ML estimates for possibly hypothetical materials:

[ML-r2SCAN with HSE06 band edges] ScB12 contact on InAlAs2(001) (remark: this method failed a lab check): Schottky barrier to the conduction band = 0.38 eV
[ML-r2SCAN with HSE06 band edges] NiSi2 contact on AlGaN2(0001) (remark: this method failed a lab check): Schottky barrier to the conduction band = 1.35 eV
[ML-r2SCAN with HSE06 band edges] Ca5Au2 contact on 4H-SiC(000-1) (remark: this method failed a lab check): Schottky barrier to the conduction band = 2.19 eV
[ML-r2SCAN with HSE06 band edges] Ta3Sn contact on 3C-SiC(110) (remark: this method failed a lab check): Schottky barrier to the conduction band = 0.35 eV